Estimated by a model fitted to DFT

At the surrogate r²SCAN+rVV10 level, Bi(0001)/ζ-Fe2N-type V<sub>2</sub>C(111) (remark: this method has passed no lab check, and failed one on pairs that react) shows a reversible work per unit area to separate the interface into two free surfaces of 1.68 J/m2.

At the surrogate r²SCAN+rVV10 level, I4/m Ta4N5(001) on P4/mbm KAlF4(001) (remark: this method failed a lab check: work of separation) shows a work per unit area to separate the interface into two free surfaces of 0.44 J/m2.

At the surrogate r²SCAN+rVV10 level, Pnma YF<sub>3</sub>(010)/P2/c LuTaO<sub>4</sub>(010) shows a work per unit area to separate the interface into two free surfaces of 0.99 J/m2.

According to surrogate r²SCAN+rVV10, I4/m Ti<sub>4</sub>O<sub>5</sub>(100)/Fm-3m K<sub>2</sub>S(111) (remark: this method failed a lab check: work of separation) has a work per unit area to separate the interface into two free surfaces of 0.54 J/m2.

At the surrogate r²SCAN+rVV10 level, I4/mmm Na2HgO2(001) on R-3m Ba2PCl(10-14) shows a work per unit area to separate the interface into two free surfaces of 0.58 J/m2.

According to surrogate r²SCAN+rVV10, Pmn2<sub>1</sub> TaIrTe<sub>4</sub>(001)/R-3m RbNdS<sub>2</sub>(0001) (remark: this method failed a lab check: work of separation) has a work per unit area to separate the interface into two free surfaces of 0.26 J/m2.

According to surrogate r²SCAN+rVV10, Pm-3n Nb<sub>3</sub>Te(100)/P6<sub>3</sub>/mmc Zr(10-10) has a work per unit area to separate the interface into two free surfaces of 4.15 J/m2.

At the surrogate r²SCAN+rVV10 level, Pm-3m TmAu(110) on P63/mmc Ti(10-10) shows a work per unit area to separate the interface into two free surfaces of 3 J/m2.

According to surrogate r²SCAN+rVV10, Im-3m Cs(100)/Fm-3m ThN(111) has a work per unit area to separate the interface into two free surfaces of 0.86 J/m2.

At the surrogate r²SCAN+rVV10 level, C2/m TaSb<sub>2</sub>(20-1)/Cmcm AgCuS(010) (remark: this method failed a lab check: work of separation) shows a work per unit area to separate the interface into two free surfaces of 0.87 J/m2.

According to surrogate r²SCAN+rVV10, P4/mbm Hf3Ge2(111) on Pna21 ZnCl2(110) (remark: this method failed a lab check: work of separation) has a work per unit area to separate the interface into two free surfaces of 1.6 J/m2.

According to surrogate r²SCAN+rVV10, P-3m1 Zr<sub>5</sub>Te<sub>6</sub>(11-20)/Fm-3m LiI(110) (remark: this method failed a lab check: work of separation) has a work per unit area to separate the interface into two free surfaces of 0.43 J/m2.